Surrogate-model predictions for real and hypothetical materials (not simulated directly):

Q: What does ML-r²SCAN+U give for a NaMn(SO$_4$)F·2H$_2$O(0 0 1) slab in P2$_1$/m (from the bulk band edges)?
A: The E$_{vac}$ − E$_{VBM}$ is 5.98 eV.

Task: estimate the ML-r2SCAN result for Te2SeO7 in Pmn21.
Answer: ε$_s$ 14.6

Q: What does ML-r2SCAN give for amorphous Al$_2$O$_3$–La$_2$O$_3$–Ta$_2$O$_5$–SiO$_2$ (66 mol% Al$_2$O$_3$, 17.9 mol% La$_2$O$_3$, 4.7 mol% Ta$_2$O$_5$, 11.3 mol% SiO$_2$) (remark: a learned potential made the glass)?
A: The energy of formation (E$_{form}$) is -3.25 eV atom⁻¹.

Task: estimate the ML-HSE06+SOC result for the interface of In$_{0.125}$Al$_{0.75}$Ga$_{0.125}$N with Al$_x$Ga$_{1-x}$N (x = 0.0625) on a (0001) GaN substrate (remark: this method failed a lab check).
Answer: VBM of In$_{0.125}$Al$_{0.75}$Ga$_{0.125}$N relative to Al$_{0.0625}$Ga$_{0.9375}$N -0.32 eV

Q: What does ML-r2SCAN give for Co$_4$Pd in I4/m?
A: The heat of formation is 0.06 eV atom⁻¹.

Q: What does ML-r2SCAN give for amorphous Al$_2$O$_3$–La$_2$O$_3$–Ta$_2$O$_5$ (60 mol% Al$_2$O$_3$, 27 mol% La$_2$O$_3$, 13 mol% Ta$_2$O$_5$) (remark: a learned potential made the glass)?
A: The energy of formation (E$_{form}$) is -3.30 eV atom⁻¹.

Task: estimate the ML-r2SCAN result for Hg4CdAs2Br4 in P-1.
Answer: electronic contribution to the dielectric constant 6.22

Task: estimate the ML-HSE06 result for Na$_3$Ho$_4$Ag$_2$O$_{10}$ in Amm2 (remark: 4f levels left out).
Answer: estimated E$_{gap}$ 1.20 eV

Task: estimate the ML-r2SCAN result for ZrCuAu in Pnma.
Answer: plasma frequency ω$_p$ 2.96 eV

Task: estimate the ML-r²SCAN+U+rVV10 result for RbCoI4 in Pnma.
Answer: heat of formation -0.62 eV atom⁻¹

Task: estimate the ML-r2SCAN result for the interface between ScNiGa$_2$ and Si(111), with Sb segregation.
Answer: γ$_{int}$ 0.67 J m⁻²

Q: What does ML-r2SCAN give for a HfTi$_3$Ge$_3$AsSe$_4$(1 3 1) slab in Amm2?
A: The workfunction is 4.58 eV.

Q: What does ML-r²SCAN with HSE06's shift give for amorphous Hf$_{0.66}$Sr$_{0.34}$O$_{1.09}$N$_{0.38}$ (remark: a learned potential made the glass; this method failed a lab check)?
A: The estimated optical band gap (Tauc) is 3.75 eV.

Task: estimate the ML-r2SCAN result for BaInAlO4 in P4122.
Answer: effective hole mass 2.59 m_0

Q: What does ML-r²SCAN+rVV10 with HSE06 band edges give for P-3m1 SrZn2As2(0001) on P42/nmc ZrO2(101)?
A: The VBM of SrZn$_2$As$_2$ relative to ZrO$_2$ is 4.09 eV.

Task: estimate the ML-r2SCAN result for a Ta$_2$IrGe(1 0 0) slab in C2.
Answer: workfunction 4.52 eV

Q: What does ML-r²SCAN with HSE06 band edges give for an O interstitial (O$_{i}$) in La$_3$ScO$_6$ in Cmc2$_1$ (Δμ at the growth limit of lowest defect ΔH$_f$) (remark: further charges may be stable)?
A: The defect formation energy E^f for a mid-gap Fermi level is 0.28 eV.

Q: What does ML-r²SCAN+rVV10 with HSE06 band edges give for rock-salt HoAs(100)/trigonal La$_2$O$_2$S(01$\bar{1}$1) (remark: this method failed a lab check; 4f levels left out)?
A: The n-type Schottky barrier height is 1.43 eV.

Task: estimate the ML-HSE06 result for Cs$_2$CuNbS$_4$ in Fddd.
Answer: estimated E$_{gap}$ 3.09 eV

Task: estimate the ML-r2SCAN result for amorphous In$_2$O$_3$–Ga$_2$O$_3$–ZnO–Al$_2$O$_3$ (53.6 mol% In$_2$O$_3$, 17 mol% Ga$_2$O$_3$, 21.4 mol% ZnO, 8 mol% Al$_2$O$_3$) (remark: a learned potential made the glass).
Answer: low-frequency dielectric constant 14.4

Q: What does ML-r²SCAN+rVV10 give for amorphous Nb52Sn39Zn5As4 oxide (remark: a learned potential made the glass)?
A: The mass density ρ$_m$ is 5.22 g/cm³.

Q: What does ML-r²SCAN+rVV10 with HSE06 band edges give for CrB-type TaB(010)/orthorhombic Ag$_2$SO$_4$(111) (remark: this method failed a lab check)?
A: The n-type Schottky barrier height is 0.43 eV.

Task: estimate the ML-r2SCAN result for amorphous SnO$_2$–Ga$_2$O$_3$–ZnO (73.3 mol% SnO$_2$, 11.1 mol% Ga$_2$O$_3$, 15.6 mol% ZnO) (remark: a learned potential made the glass).
Answer: low-frequency dielectric constant 14.2

Q: What does ML-r2SCAN give for La$_6$NTe$_5$ in R3m?
A: The electrical resistivity at 300 K is 107 uOhm cm.